ML estimates.

ML-HSE06 predicts that IrAl$_{2}$ScSe$_{6}$ (space group F222) has a high-frequency dielectric constant of 7.71.